Output of a DFT surrogate for possibly hypothetical materials (not first-principles results).

Compound & Space group & Case & Functional & Remark & Result \\
\hline
monolayer WS2 on In(001) & - & - & ML-r2SCAN+rVV10 & - & work per unit area to rigidly separate the interface 0.38 J/m^2 \\
amorphous DyN₀.₂₇O₁.₀₉/1L-WSe₂ stack & - & - & ML-r2SCAN with hybrid band edges & a learned potential made the glass; this method failed a lab check; 4f levels left out & conduction band offset Ec(Dy₁O₁.₀₉N₀.₂₇) − Ec(WSe₂) 2.31 eV \\
melt-quenched amorphous Hf₀.₇₆Ba₀.₂₄O₀.₇₃₈N₀.₆₈₁ & - & - & ML-r²SCAN & a learned potential made the glass & total dielectric constant (electronic + ionic) 19.8 \\
SnAl₄In₃Ca₂ & I4/mmm, #139 & - & ML-r²SCAN & - & bulk modulus K 51.9 GPa \\
Mn2Se3O & P1 & interstitial H & ML-HSE & further charges may be stable & donor level (+1/0) above Ev 0.49 eV \\
AlGaN₂(000-1) with a Ni₂Ge overlayer & - & - & ML-r²SCAN & - & energy per unit interface area 2.14 J/m^2 \\
melt-quenched amorphous Hf₁₉Sb₁₀Te₄₆Se₂₅ (at.%) & - & - & ML-r2SCAN+rVV10 & a learned potential made the glass & formation energy -0.50 eV atom⁻¹ \\
CaTe₂ & Pnnm, #58 & missing Te atom & ML-HSE & further charges may be stable & acceptor ionization energy (0/-1) 1.17 eV \\
1L-PbI₂ contacted by Mo(110) & - & - & ML-r2SCAN+rVV10 & - & work per unit area to rigidly separate the interface 2.13 J/m^2 \\
Bi₂Hg₆Ni₂Ga₄Se₁₅S₃ & P2₁/c, #14 & - & ML-r2SCAN+rVV10 & - & average electron effective mass 1.47 m_e \\
RuSn/amorphous HfSiO₄ interface & - & - & ML-r²SCAN & a learned potential made the glass; this method failed a lab check & effective work function (EWF) 4.61 eV \\
FeNbZr₄ & Pmmm, #47 & - & ML-r2SCAN, quasi-harmonic to first order & - & mean linear thermal expansion coefficient at room temperature from r2SCAN 7.6 ×10⁻⁶ K⁻¹ \\
silver chromium disulfide & P-1, #2 & - & ML-r²SCAN & - & electronic contribution to the dielectric constant 9.7 \\
FeH₂S₄O₁₄(111) slab & Pmma, #51 & from the bulk band edges & ML-HSE & - & IP 8.33 eV \\
AcY3SiTeO7 & Pbam & (021) surface & ML-r2SCAN+rVV10 & - & surface energy γ 1.17 J/m^2 \\
crystalline RuTa/amorphous SiO₂ interface & - & - & ML-r²SCAN & a learned potential made the glass & unrelaxed Wad 2.23 J/m^2 \\
Cr₂Ta₄N & P2₁2₁2, #18 & - & ML-r²SCAN & without LO-TO splitting & top zone-centre optical mode 617 cm⁻¹ \\
In₀.₈₁₂₅Ga₀.₁₈₇₅As₀.₈₇₅Sb₀.₁₂₅/GaSb interface, coherently strained to (001)-oriented In₀.₃₁₂₅Ga₀.₆₈₇₅Sb & - & - & ML-HSE06 + spin-orbit coupling & this method failed a lab check & conduction band offset Ec(GaSb) − Ec(In₀.₈₁₂₅Ga₀.₁₈₇₅As₀.₈₇₅Sb₀.₁₂₅) 0.77 eV \\
melt-quenched amorphous (SiO₂)₀.₇₃₈(TeO₂)₀.₁₇₄(WO₃)₀.₀₆₂(Al₂O₃)₀.₀₂₆ & - & - & ML-r²SCAN & a learned potential made the glass & total dielectric constant (electronic + ionic) 5.62 \\
Ca₃CO₆ & P2₁, #4 & - & ML-r2SCAN+U & - & bulk modulus K 86 GPa \\
Pd₂Ge₃ & P4/mmm, #123 & - & ML-r2SCAN, quasi-harmonic to first order & - & mean linear thermal expansion coefficient at room temperature from r2SCAN 15.4 ×10⁻⁶ K⁻¹ \\
MoCu₉Be₁₅Ti₄Ta₆ & C222, #21 & - & ML-GGA-PBEsol & - & bulk modulus K 171 GPa \\
Nb₂Te₃O₁₁(031) slab & P2₁2₁2, #18 & from the bulk band edges & ML-r²SCAN & - & IP 7.19 eV \\
Al₀.₃₇₅In₀.₆₂₅As/InP interface, coherently strained to (001)-oriented ZnSe & - & - & ML-HSE06 + spin-orbit coupling & this method failed a lab check & conduction band offset Ec(InP) − Ec(In₀.₆₂₅Al₀.₃₇₅As) -0.09 eV \\